Approximate values from a learned model for materials that may not exist

crystal	space group	method	reflectance at a wavelength of 550 nm [%]
ScMoN2	P3m1	ML-DFT-r2SCAN	42.5
cubic AcGe2	No. 212	ML-DFT-r2SCAN	53.8
orthorhombic CaIr6In6	No. 71	ML-DFT-r2SCAN	53.7
tetragonal ZrCoAl2	No. 123	ML-DFT-r2SCAN	46.1
Dy4RhAl	F-43m	ML-DFT-r2SCAN	52.2
SrNiRh	Ia-3d	ML-DFT-r2SCAN	57.3
tetragonal Lu2CrNi3	No. 139	ML-DFT-r2SCAN	53.8
orthorhombic MgAl6Zn2Ge3	No. 31	ML-DFT-r2SCAN	71.9
monoclinic LaZr2NbN5	No. 5	ML-DFT-r2SCAN	26.8
Ca24Ga8Mo21Ir3	Imm2	ML-DFT-r2SCAN	52.3
La5BiY4	Immm	ML-r2SCAN+rVV10	59.3
ZrAuGe	P-62m	ML-DFT-r2SCAN	50.1
CaSrPd4In2	P-6m2	ML-DFT-r2SCAN	48.2
rhombohedral SrIrPd2Al4	No. 166	ML-DFT-r2SCAN	53.3
orthorhombic PdPt3Ru2	No. 26	ML-DFT-r2SCAN	76.0
NaBiSe	P4/nmm	ML-r2SCAN+rVV10	57.5
tetragonal Y5Mg3	No. 123	ML-DFT-r2SCAN	52.3
cubic Sr4Al7P6	No. 229	ML-DFT-r2SCAN	34.9
Sc10In2SbP5	Cm	ML-r2SCAN+rVV10	42.3
NiPd2Sb6	P-31m	ML-DFT-r2SCAN	68.0
rhombohedral Ba2Mg15Lu2	No. 166	ML-DFT-r2SCAN	72.5
tetragonal Ca2AgAu7	No. 115	ML-DFT-r2SCAN	51.9
tetragonal Ir2ZrMn	No. 139	ML-DFT-r2SCAN	55.7
orthorhombic RhAlPS4	No. 74	ML-DFT-r2SCAN	28.7